| crystal | theory | unrelaxed interfacial cleavage energy [J/m2] |
|---|---|---|
| monolayer arsenene on TaN(110) | ML-r²SCAN+rVV10 | 3.05 |
| monolayer SnSe2 on VN(100) | ML-r²SCAN+rVV10 | 0.88 |
| monolayer SnS on Ir(111) | ML-r²SCAN+rVV10 | 1.86 |
| 1L TiS3 in contact with TiN (100) | ML-r²SCAN+rVV10 | 1.15 |
| monolayer BiOI on Ti3C2Cl2 | ML-r²SCAN+rVV10 | 0.22 |
| 1L WSSe (S side down) in contact with TaN (110) | ML-r²SCAN+rVV10 | 1.47 |
| monolayer MoSe2 on NiSi2(110) | ML-r²SCAN+rVV10 | 0.37 |
| monolayer PdS2 on Ag(111) | ML-r²SCAN+rVV10 | 0.78 |
| 1L HfSe2 in contact with IrTe2 | ML-r²SCAN+rVV10 | 0.28 |
| monolayer ZrS2 on Re(10-10) | ML-r²SCAN+rVV10 | 2.69 |
| 1L GeSe in contact with Sb (01-12) | ML-r²SCAN+rVV10 | 0.43 |
| 1L phosphorene in contact with Tl (0001) | ML-r²SCAN+rVV10 | 0.54 |
| monolayer MoSe2 on PtTe2 | ML-r²SCAN+rVV10 | 0.28 |
| 1L PbI2 in contact with RuO2 (110) | ML-r²SCAN+rVV10 | 0.29 |
| 1L phosphorene in contact with TiN (110) | ML-r²SCAN+rVV10 | 2.02 |
| 1L InSe in contact with NiSi2 (111) | ML-r²SCAN+rVV10 | 0.30 |
| 1L BiOBr in contact with Ru (10-11) | ML-r²SCAN+rVV10 | 0.65 |
| 1L TiS3 in contact with Bi (0001) | ML-r²SCAN+rVV10 | 0.35 |
| 1L Sb2Te3 in contact with CuZn (110) | ML-r²SCAN+rVV10 | 0.82 |
| 1L PtS2 in contact with Al (100) | ML-r²SCAN+rVV10 | 0.82 |
| 1L MoSi2N4 in contact with 1T-TaS2 | ML-r²SCAN+rVV10 | 0.31 |
| 1L α-In2Se3 (tetrahedral In down) in contact with In (101) | ML-r²SCAN+rVV10 | 0.32 |